- ZrNb2TeC (Cmcm): ML-r2SCAN meta-GGA predicted band gap 0.00 eV
- MoPtCuZn intermetallic (No. 216): ML-r2SCAN meta-GGA shear modulus 45.3 GPa
- GaN(000-1)/W interface: ML-r2SCAN meta-GGA interface energy 2.03 J/m²
- CoAl(110)/TiAl-terminated antiperovskite-structured Ti3AlC(001) stack: ML-r²SCAN+rVV10 (remark: this method failed a lab check) work of separation 3.35 J/m²
- RbYSeS (Cc), Y vacancy: ML-r²SCAN+rVV10 with HSE06 band edges (remark: further charges may be stable) transition level above valence band (0/-1) 0.92 eV
- Sr2YFe12Ge18 (strontium yttrium iron germanide) (No. 2): ML-r2SCAN meta-GGA formation energy -0.10 eV per atom
- Cl8 O1 Re2 (No. 2): ML-HSE06 hybrid DFT predicted band gap 0.97 eV
- O3 Sc1 Si1 (No. 150): ML-HSE06 hybrid DFT electronic permittivity 3.51
- (11-20)-oriented Al1 Ca1 H24 Ir2 Re1 Y4 surface (No. 160): ML-r2SCAN meta-GGA surface energy 0.68 J/m²
- Si(111)/VZn3 interface, with segregated Sc: ML-r²SCAN with HSE06 band edges (remark: this method failed a lab check) electron barrier 0.33 eV
- Tb2CuO4 (Cmce): ML-r²SCAN+U formation energy -3.05 eV per atom
- Pt3Sn(111)–1L-BiOI interface: ML-r²SCAN+rVV10 unrelaxed work of separation 0.38 J/m²